# A fitted model's guesses (not first-principles results)

Crystal, Space group, Case, Functional, Direction-averaged surface stress (tensile positive) [N/m]
Sc5Sn3, P63/mcm, (11-20) face, ML-r2SCAN meta-GGA, 1.10
CePtSc, Pnma, (101) face, ML-r2SCAN meta-GGA, 1.06